Machine-learning estimates, not calculations

ML-r2SCAN+rVV10 run on orthorhombic Cu2SnTe3(121) on a monoclinic MoO2(10-1) substrate finished: work of separation = 0.83 J/m²
ML-r2SCAN+rVV10 run on Fm-3m Co(100) on F-43m VFeSb(110) (remark: this method failed a lab check: work of separation) finished: work of separation = 3.55 J/m²